The following values are all machine-learning estimates of the named functional's results, rather than calculations or measurements. Some random noise has been added.

Applied to the Te_O substitutional defect in the first coordination shell of substitutional Pd on the Ce site in CeO2, estimated HSE06 gives the pair binding energy (energy of the isolated neutral defects minus that of the neutral pair) as about 4.0 eV.
Result for the Mo3Ge (A15)/Si(111) interface with an extra Ru atom between lattice sites (remark: an idealized interface), estimated r2SCAN level, bulk-to-interface segregation energy: about -2.6 eV.
If estimated HSE06 is used for the nearest-neighbour pair of the Re-on-Si substitution and a single Cr atom replacing Si in SiGe (F-43m), the resulting binding energy (drop in energy from two distant neutral defects to one neutral pair) is 0.1 eV.
Result for the Ru(0001)-on-rutile-type OsO2(110) interface carrying H impurities at 6.6e14 cm⁻² (remark: this method has passed no lab check, and failed one on pairs that react), estimated r2SCAN+rVV10 level, work of separation: about 1.6 J/m2.
For a substitutional H atom next to a substitutional Ca atom in silicon, the estimated HSE06 binding energy (cost of moving the two defects far apart, all species neutral) is 2.9 eV.
For a monovacancy with one P and one Bi substituted in its first shell in Ge, estimated HSE06 gives the overall cluster binding energy (all species neutral, positive when more stable than the fully separated parts) as 3.4 eV.
For Pt(111)/Nb2O5(111) (B-type pentoxide structure) with P at an areal density of 12.9 nm^-2 between film and substrate (remark: this method failed a lab check: a work of adhesion's change between two substrates), the work of separation after relaxation at the estimated r2SCAN+rVV10 level of theory is 0.64 J/m2.
Checked the estimated r2SCAN+rVV10 impurity-modified work of separation for Zr(0001) deposited over a sheet density of 1.4e15 P atoms per cm² on Ti-ended aluminium diboride-type TiB2(0001) (remark: this method has passed no lab check, and failed one on pairs that react) and got 3.88 J/m2.
Density functional theory with estimated HSE06 puts the pairwise binding energy for Al occupying one Ge site as a nearest neighbour of C at an interstitial site in SiGe, ordered as zinc blende (the real alloy is random) (remark: all defects neutral) at about 1.5 eV.
At the estimated r2SCAN level, the relaxed adhesion energy (work per area to split the interface, minimized over which surface keeps the impurity) for Ta(110)/Pd2Si(10-11) (Fe2P structure) with 5.9 Cl atoms per square nanometre between film and substrate (remark: not checked against measurements) is 0.45 J/m2.
Checked the estimated r2SCAN segregation energy (energy change on moving the dopant from inside the semiconductor to its most stable interface site) for In occupying one Si site at the buried interface of amorphous Dy0.9Si0.1O1.55-covered SiGe(001) (remark: an idealized interface; a learned potential made the glass) and got about -0.5 eV.
Q: What is the estimated r2SCAN+rVV10 interfacial work of separation (both surfaces relaxed, impurity retained by the one that binds it more strongly) for a film of Pb(111) on Hf-ended HfB2(0001) (aluminium diboride structure) with N at 1.14 monolayer coverage at the interface (remark: this method has passed no lab check, and failed one on pairs that react)? A: 1.1 J/m².
Estimated HSE06 binding energy for an extra Ti atom between lattice sites next to Mo at a site normally held by Hf in hafnon, HfSiO4 (remark: all defects neutral): 5.83 eV.
Within estimated HSE06, the pairwise binding energy for a vacancy left by a missing N atom and the Co-on-B substitution on neighbouring sites in bulk hexagonal BN (remark: all defects neutral) comes to about 4.03 eV.
If you need the pairwise binding energy for the nearest-neighbour pair of an empty Ge lattice site and Mg occupying one Ge site in germanium (remark: all defects neutral), estimated HSE06 gives about 2.06 eV.
The entry for Tl(0001) on rock salt-type KBr(001) with Mn at 1 monolayer coverage where the two meet (remark: not checked against measurements) records the estimated r2SCAN relaxed separation work (lower of the values for leaving the impurity on the film or on the substrate) as about 0.1 J/m².
